Machine-learning estimates, not calculations

diamond (carbon), beryllium–indium defect pair (Be_C–In_C)
functional: ML-HSE06 hybrid DFT
remark: shallow levels aren't counted
acceptor level (0/1-) above Ev: 2.3 eV

cuprite copper(I) oxide, tin–cobalt defect pair (Sn_Cu–Co_i)
functional: surrogate HSE06 hybrid DFT
pairing energy (Sn_Cu[0] + Co_i[0] -> (Sn_Cu-Co_i)[0], energy cost of separating the pair): 0.76 eV

θ-aluminum oxide (C2/m, monoclinic), Pd_i diffusion, singly positive
functional: surrogate r2SCAN meta-GGA
migration barrier: 0.36 eV

cubic yttria (Ia-3, cubic), magnesium–nitrogen defect pair (Mg_Y–N_O)
functional: surrogate HSE06 hybrid DFT
remark: shallow levels aren't counted
transition level (4+/3+) above Ev: 0.31 eV

β-Ga2O3 (C2/m), Fe on Ga's site next to W on Ga's site
functional: estimated HSE06 hybrid DFT
pairing energy (Fe_Ga[1-] + W_Ga[0] -> (Fe_Ga-W_Ga)[1-], energy cost of separating the pair): 0.07 eV

2H-tungsten disulphide, aluminum–vacancy defect pair (Al_W–V_W)
functional: estimated HSE06 hybrid DFT
pairing energy (Al_W[2-] + V_W[1-] -> (Al_W-V_W)[3-], energy cost of separating the pair): 0.41 eV

baddeleyite-type hafnia, lutetium–sodium defect pair (Lu_Hf–Na_i)
functional: ML-estimated HSE06 hybrid DFT
pairing energy (EF = Ev + Eg/2, energy cost of separating the pair): 0.33 eV

diamond-cubic germanium (Fd-3m, cubic), hydrogen–potassium defect pair (H_i–K_i)
functional: ML-predicted HSE06 hybrid DFT
remark: shallow levels aren't counted
transition level (2+/0) above Ev: 0.04 eV

diamond cubic silicon, vacancy–nitrogen defect pair (V_Si–N_i)
functional: surrogate HSE06 hybrid DFT
pairing energy (V_Si[0] + N_i[0] -> (V_Si-N_i)[0], energy cost of separating the pair): 2.83 eV

zincite (zinc(II) oxide), beryllium–nitrogen defect pair (Be_Zn–N_O)
functional: ML-estimated HSE06 hybrid DFT
remark: shallow levels aren't counted
acceptor level (0/1-) above Ev: 1.65 eV

zinc-blende SiGe, carbon–cobalt defect pair (C_Si–Co_Si), modeled as an ordered alloy
functional: ML-predicted HSE06 hybrid DFT
remark: shallow levels aren't counted
acceptor level (0/1-) above Ev: 0.45 eV

CuAu-I ordered InGaAs2 (P-4m2), Nb on Ga's site next to W on In's site, an ordered alloy
functional: estimated HSE06 hybrid DFT
remark: shallow levels aren't counted
double donor level (2+/1+) above Ev: 0.19 eV

2H-tungsten diselenide (P63/mmc, hexagonal), phosphorus–tin defect pair (P_Se–Sn_W)
functional: ML-estimated HSE06 hybrid DFT
remark: shallow levels aren't counted
double acceptor level (1-/2-) above Ev: 0.85 eV

fcc gold (Fm-3m, cubic), rhenium–vacancy pair moving on the gold sublattice
functional: ML-r2SCAN meta-GGA
migration barrier: 1.4 eV

TiO2 (I41/amd), Ta migration by the interstitial mechanism, anatase, charge +2
functional: surrogate HSE06 hybrid DFT
migration barrier: 1.6 eV

zinc-blende ZnSe, chlorine–germanium defect pair (Cl_Se–Ge_Zn)
functional: surrogate HSE06 hybrid DFT
pairing energy (Cl_Se[1+] + Ge_Zn[2+] -> (Cl_Se-Ge_Zn)[3+], energy cost of separating the pair): -0.99 eV

HZO (Pc, monoclinic), lithium–titanium defect pair (Li_Hf–Ti_Zr), modeled as an ordered alloy
functional: surrogate HSE06 hybrid DFT
remark: shallow levels aren't counted
transition level (1-/3-) above Ev: 1.6 eV

beta-silicon nitride, beryllium–nitrogen defect pair (Be_Si–N_i)
functional: ML-HSE06 hybrid DFT
remark: shallow levels aren't counted
triple acceptor level (2-/3-) above Ev: 4.16 eV

zinc-blende gallium(III) phosphide (F-43m, cubic), arsenic–vacancy pair moving on the phosphorus sublattice, singly negative
functional: ML-r2SCAN meta-GGA
migration barrier: 2.75 eV

wurtzite aluminum nitride (P63mc, hexagonal), iron–rhenium defect pair (Fe_Al–Re_Al)
functional: ML-predicted HSE06 hybrid DFT
pairing energy (Fe_Al[0] + Re_Al[1+] -> (Fe_Al-Re_Al)[1+], energy cost of separating the pair): 0.41 eV

antiferrodistortive STO, boron–magnesium defect pair (B_Sr–Mg_Sr)
functional: ML-predicted HSE06 hybrid DFT
remark: shallow levels aren't counted
triple donor level (3+/2+) above Ev: 0.36 eV

zinc-blende gallium(III) arsenide, arsenic–beryllium defect pair (As_Ga–Be_i)
functional: ML-HSE06 hybrid DFT
pairing energy (As_Ga[0] + Be_i[0] -> (As_Ga-Be_i)[0], energy cost of separating the pair): 1.14 eV

hexagonal lanthana (P-3m1, trigonal), fluorine–tantalum defect pair (F_O–Ta_La)
functional: ML-HSE06 hybrid DFT
pairing energy (neutral pair from neutral constituents, energy cost of separating the pair): 0.35 eV

molybdenite (molybdenum disulphide) (P63/mmc, hexagonal), aluminum–tin defect pair (Al_Mo–Sn_Mo)
functional: estimated HSE06 hybrid DFT
remark: shallow levels aren't counted
double acceptor level (1-/2-) above Ev: 0.41 eV

α-quartz silicon dioxide, beryllium–nitrogen defect pair (Be_Si–N_O)
functional: ML-predicted HSE06 hybrid DFT
pairing energy (Be_Si[1-] + N_O[0] -> (Be_Si-N_O)[1-], energy cost of separating the pair): 1.72 eV

4H-SiC (P63mc), Te on Si's site next to a vacancy of Si
functional: surrogate HSE06 hybrid DFT
remark: shallow levels aren't counted
double acceptor level (1-/2-) below Ec: 0.78 eV

IGZO (P2/m, monoclinic), iron–silicon defect pair (Fe_In–Si_Ga), modeled as an ordered alloy
functional: ML-estimated HSE06 hybrid DFT
pairing energy (Fe_In[0] + Si_Ga[1+] -> (Fe_In-Si_Ga)[1+], energy cost of separating the pair): 0.01 eV

hafnon (hafnium orthosilicate), copper–antimony defect pair (Cu_Si–Sb_Si)
functional: ML-predicted HSE06 hybrid DFT
remark: shallow levels aren't counted
double acceptor level (1-/2-) above Ev: 3.43 eV

ceria (CeO2) (Fm-3m), Cl on O's site next to Ge on Ce's site
functional: ML-estimated HSE06 hybrid DFT
pairing energy (EF = Ev + Eg/2, energy cost of separating the pair): 1.1 eV

alpha-gallium(III) nitride, lithium–manganese defect pair (Li_Ga–Mn_i)
functional: ML-estimated HSE06 hybrid DFT
pairing energy (p-type limit, EF = Ev, energy cost of separating the pair): 2.93 eV

bromellite (beryllia), carbon–silicon defect pair (C_O–Si_Be)
functional: estimated HSE06 hybrid DFT
remark: shallow levels aren't counted
double donor level (2+/1+) above Ev: 2.15 eV

MgO (Fm-3m), B on Mg's site next to interstitial Mg
functional: ML-predicted HSE06 hybrid DFT
remark: shallow levels aren't counted
double acceptor level (1-/2-) above Ev: 6.5 eV